Task: estimate the ML-r2SCAN+U result for triclinic Mn2MgAgBa2F14 (space group P-1, triclinic).
Answer: sound velocity vT (shear mode) 2.31 km/s

Q: What does ML-r2SCAN+rVV10 give for monoclinic In2RhLa2 (space group C2/m, monoclinic)?
A: The sound velocity vT (shear mode) is 1.59 km/s.

Task: estimate the ML-DFT-r2SCAN result for Sc3SeS2 (space group P-3m1).
Answer: sound velocity vT (shear mode) 3.51 km/s

Task: estimate the ML-DFT-r2SCAN result for tetragonal Rh6Sc2Hf5Y2 (space group I-4m2, tetragonal).
Answer: sound velocity vT (shear mode) 1.88 km/s

Task: estimate the ML-r2SCAN+rVV10 result for tetragonal BiSc2Zr2Sb (space group I4mm, tetragonal).
Answer: sound velocity vT (shear mode) 2.35 km/s

Q: What does ML-r2SCAN+rVV10 give for monoclinic B8H6Br2AuN4 (space group P21/c, monoclinic)?
A: The sound velocity vT (shear mode) is 1.58 km/s.

Task: estimate the ML-DFT-r2SCAN result for tetragonal CoY3Li2C3 (space group P42/mmc, tetragonal).
Answer: sound velocity vT (shear mode) 3.61 km/s

Q: What does ML-DFT-r2SCAN give for orthorhombic MoNbB (space group Cmcm, orthorhombic)?
A: The sound velocity vT (shear mode) is 4.38 km/s.

Task: estimate the ML-DFT-r2SCAN result for orthorhombic Au5Co6Mn (space group Cmmm, orthorhombic).
Answer: sound velocity vT (shear mode) 1.98 km/s

Task: estimate the ML-r2SCAN+rVV10 result for Cd16O3S13 (space group P-4m2).
Answer: sound velocity vT (shear mode) 1.81 km/s

Task: estimate the ML-DFT-r2SCAN result for monoclinic Sn3IrNi2La3 (space group P21/c, monoclinic).
Answer: sound velocity vT (shear mode) 2.12 km/s

Task: estimate the ML-r2SCAN+U result for Ra2Co9O14 (space group R-3).
Answer: sound velocity vT (shear mode) 2.80 km/s